Estimates for ideal, clean interfaces

Within surrogate r²SCAN+rVV10, CuAu3(100) (Pm-3m) covered by Mo2B(001) (I4/mcm) is found to have an ideal work of separation (W_sep) of 4.4 J m⁻².
Within surrogate r²SCAN+rVV10, P42/mnm MoO2(100) on Cmcm ZrSi(111) is found to have an ideal work of separation (W_sep) of 2.1 J m⁻².
PbTiO3(100) (P4mm) covered by CoAl(111) (Pm-3m) was studied in surrogate r²SCAN+rVV10 (remark: this method failed a lab check: work of separation), where its ideal work of separation (W_sep) equals 2.2 J m⁻².
Within surrogate r²SCAN+rVV10, Mg(0001) bonded to Al2SiO5(001) (remark: this method failed a lab check: a work of adhesion's change between two substrates) is found to have a separation work of 0.8 J m⁻².
Within surrogate r²SCAN+rVV10, Cmcm BaPd(010) on Cmcm NbB(001) is found to have an ideal work of separation (W_sep) of 1.5 J m⁻².
NdRhO3(100) (Pnma) covered by CeO2(110) (Fm-3m) was studied in surrogate r²SCAN+rVV10, where its ideal work of separation (W_sep) equals 1.9 J m⁻².
Ca3BiN(110) (Pm-3m) covered by TiSe(10-10) (P63/mmc) was studied in surrogate r²SCAN+rVV10 (remark: this method failed a lab check: work of separation), where its ideal work of separation (W_sep) equals 0.7 J m⁻².
Within surrogate r²SCAN+rVV10, CuInS2(110) (I-42d) covered by PtGe2(010) (Pnnm) (remark: this method failed a lab check: work of separation) is found to have an ideal work of separation (W_sep) of 1.3 J m⁻².